These calculated values have been blurred a little, so none is exact.

Our approximate r²SCAN estimate of the work of adhesion W$_{ad}$ for rigid separation for the ZrO$_2$–crystalline HfMoC$_2$ interface, interfacial oxygen 7 nm⁻² (remark: a learned potential made the glass) is about 3.61 J m-2.
Method: approximate r²SCAN; property: work of adhesion W$_{ad}$ for rigid separation; structure: the HfO$_2$–crystalline AlIr interface (remark: a learned potential made the glass); value: 2.61 J m-2.
With approximate r²SCAN+rVV10, the work of adhesion W$_{adh}$ for rigid separation for WSSe monolayer (S side down) contacted by CoSi$_2$(111) is about 0.0 J m-2.
Approximate r²SCAN+rVV10 predicts the work of adhesion W$_{adh}$ for rigid separation for monolayer ZrSe2 on Au(111) to be about 1.0 J m-2.
With the approximate r²SCAN functional, the work of adhesion W$_{ad}$ for rigid separation for the HfSiO$_4$–MnSi interface (remark: a learned potential made the glass) works out to about 0.8 J m-2.
Density functional theory with approximate r²SCAN+rVV10 puts the work of adhesion W$_{adh}$ for rigid separation for monolayer PdSe2 on Re(0001) (remark: the sheet didn't stay whole) at about 4.1 J m-2.
Using approximate r²SCAN+rVV10, we find that the work of adhesion W$_{adh}$ for rigid separation for WSe$_2$ monolayer contacted by HfTe$_2$ is about 0.34 J m-2.
The approximate r²SCAN result for the work of adhesion W$_{ad}$ for rigid separation of NiW on amorphous Al2O3 (remark: a learned potential made the glass) is 2.06 J m-2.
Approximate r²SCAN+rVV10 predicts the work of adhesion W$_{adh}$ for rigid separation for PtSe$_2$ monolayer contacted by Al(100) to be about 0.58 J m-2.
For a system consisting of α-In$_2$Se$_3$ monolayer (tetrahedral In down) contacted by Ag(110), the approximate r²SCAN+rVV10 work of adhesion W$_{adh}$ for rigid separation is 0.1 J m-2.
At the approximate r²SCAN+rVV10 level, the work of adhesion W$_{adh}$ for rigid separation for HfS$_2$ monolayer contacted by TiSe$_2$ is about 0.16 J m-2.
For the Al$_2$O$_3$–Cu$_3$Ta interface (remark: a learned potential made the glass), the work of adhesion W$_{ad}$ for rigid separation at the approximate r²SCAN level of theory is about 0.8 J m-2.
